| Crystal | Space group | Method | Valence-band hole effective mass [m0] |
|---|---|---|---|
| La3AlSbO8 | Pnma | ML-r2SCAN | 8 |
| KP₅ | #26 | ML-r2SCAN+rVV10 | 1.7 |
| cubic thulium sesquioxide | - | ML-r2SCAN | 4 |
| Mg₂PbSiP₄ | #4 | ML-r2SCAN | 0.7 |
| RbBeInCl₄ | #11 | ML-r2SCAN+rVV10 | 1.5 |
| Ra3Ca2Hf7O19 | I4/mmm | ML-r2SCAN | 2.4 |
| BaPbSiS₄ | #11 | ML-r2SCAN+rVV10 | 1.3 |
| Sr₇Li₇BiAs₈O₃₂ | #1 | ML-r2SCAN | 17 |
| InSnO₃ | #148 | ML-r2SCAN+rVV10 | 0.9 |
| K2BaOsO6 | Fm-3m | ML-r2SCAN | 4 |
| MgLa₂WO₇ | #14 | ML-r2SCAN | 5 |
| NaVO3 | R3c | ML-r2SCAN+rVV10 | 3 |
| Mg₄Sc₂TaInO₁₂ | #2 | ML-r2SCAN+U | 5 |
| AuCl | F-43m | ML-r2SCAN | 1.0 |
| C₂₀H₃₂O₆ | #5 | ML-r2SCAN | 10 |
| CdIn₃Ga₇Se₁₅ | #2 | ML-r2SCAN+rVV10 | 2.5 |
| CsTiO(PO₄) | #19 | ML-r2SCAN+U | 14 |
| Fr₂Cs₂Ru₂SeSO₁₂ | #225 | ML-r2SCAN | 9 |
| Bi₂CoGaO₆ | #148 | ML-r2SCAN+U | 2.4 |
| ZnCaO(PO4) | C2/c | ML-r2SCAN+U | 4 |
| PoBiAuI₈ | #2 | ML-r2SCAN+rVV10 | 1.6 |
| LiPaUO₆ | #15 | ML-r2SCAN+U | 2.6 |
| Zn₂AgMo₂Ru₂F₂₆ | #2 | ML-r2SCAN+rVV10 | 23 |
| SrTeS2 | Pmn21 | ML-r2SCAN+rVV10 | 0.9 |
| Co₅Fe₃(PO₄)₆ | #2 | ML-r2SCAN+U | 25 |
| Ca₇IrN₆ | #72 | ML-r2SCAN | 4 |
| CrGeRuO₆ | #102 | ML-r2SCAN+U | 2.7 |
| SrGa₂(P₂O₇)₂ | #2 | ML-r2SCAN+U | 5 |
| C6H5BKN3 | P-1 | ML-r2SCAN+rVV10 | 13 |
| YbRe3O12 | P63/m | ML-r2SCAN | 19 |
| CsRbH₂Cl₄ | #97 | ML-r2SCAN+rVV10 | 3 |
| CuMg14CaO16 | Pmmm | ML-r2SCAN | 5 |